Neural-network predictions for real and hypothetical materials:

crystal & method & remark & Young's modulus [GPa] \\
\hline
amorphous Sn79Ti16Ta5 oxide & ML-r²SCAN+rVV10 & a learned potential made the glass & 126 \\
amorphous Cu39Nb26La23Zr12 oxide & ML-r²SCAN+rVV10 & a learned potential made the glass & 86 \\
tantalum scandium oxynitride glass (Ta0.69Sc0.31O1.937N0.168) & ML-r²SCAN+rVV10 & a learned potential made the glass & 113 \\
amorphous In60Si33Ge7 oxide & ML-r²SCAN+rVV10 & a learned potential made the glass & 89 \\
Hf0.37La0.32Al0.31Ox glass & ML-r²SCAN+rVV10 & a learned potential made the glass & 113 \\
Ni0.58P0.26Ge0.16 glass & ML-r2SCAN & a learned potential made the glass; the modulus is about 15% above a fully relaxed glass's & 110 \\
glassy Hf0.73B0.21Cu0.06 (mass density 2.896 g cm⁻³) & ML-r²SCAN+rVV10 & a learned potential made the glass & 157 \\
Hf0.68Nb0.32Ox glass & ML-r²SCAN+rVV10 & a learned potential made the glass & 124 \\
amorphous Pb53Ga31Zr16 oxide & ML-r²SCAN+rVV10 & a learned potential made the glass & 46 \\
Te0.57As0.18Ge0.14Se0.11 glass & ML-r²SCAN+rVV10 & a learned potential made the glass & 19 \\
glassy Fe0.64Zr0.22B0.14 & ML-r2SCAN & a learned potential made the glass; the modulus is about 15% above a fully relaxed glass's & 127 \\
amorphous Y61Hf23Zr16 oxide & ML-r²SCAN+rVV10 & a learned potential made the glass & 125 \\
amorphous Si60Y15Ti15Co10 oxynitride with 18% N & ML-r²SCAN+rVV10 & a learned potential made the glass & 102 \\
B0.52C0.48 glass (mass density 2.315 g cm⁻³) & ML-r²SCAN+rVV10 & a learned potential made the glass & 290 \\
amorphous Sn66In21Sb8W5 oxide & ML-r²SCAN+rVV10 & a learned potential made the glass & 117 \\
amorphous Si69Y16B15 oxide & ML-r²SCAN+rVV10 & a learned potential made the glass & 63 \\
amorphous B90H10 at 2.080 g/cm³ & ML-r²SCAN+rVV10 & a learned potential made the glass & 266 \\
Si0.79Sr0.21Ox glass & ML-r²SCAN+rVV10 & a learned potential made the glass & 62 \\
Sn0.36Ga0.23Zr0.21In0.2Ox glass & ML-r²SCAN+rVV10 & a learned potential made the glass & 124 \\
glassy Fe0.68Co0.2B0.12 & ML-r2SCAN & a learned potential made the glass; the modulus is about 15% above a fully relaxed glass's & 161 \\
amorphous Ge9Sn2Te89 & ML-r²SCAN+rVV10 & a learned potential made the glass & 20 \\
Al0.83Si0.1Y0.07Ox glass & ML-r²SCAN+rVV10 & a learned potential made the glass & 143 \\
silicon aluminum oxynitride glass (Si0.77Al0.23O1.694N0.127) & ML-r²SCAN+rVV10 & a learned potential made the glass & 86 \\
Ta0.41Nb0.32Si0.27Ox glass & ML-r²SCAN+rVV10 & a learned potential made the glass & 72 \\